AlTlSiS$_{4}$ (No. 161); ML-r2SCAN; shear elastic modulus 9.0 GPa
Bi$_{6}$SbS$_{5}$ (No. 12); ML-r2SCAN+rVV10; shear elastic modulus 14.7 GPa
LiNb8O14 (Pbam); ML-r2SCAN; shear elastic modulus 84 GPa
Sn$_{3}$TePb$_{3}$O$_{9}$ (No. 167); ML-r2SCAN+rVV10; shear elastic modulus 36.0 GPa
VFe$_{3}$O$_{7}$ (No. 9); ML-r2SCAN+U; shear elastic modulus 50 GPa
CoW$_{3}$Nb$_{4}$ (No. 229); ML-r2SCAN; shear elastic modulus 86 GPa
Zn$_{2}$CdTeSe$_{2}$ (No. 44); ML-r2SCAN+rVV10; shear elastic modulus 22.2 GPa
RbMn6Cu2 (P4/mmm); ML-r2SCAN; shear elastic modulus 23.7 GPa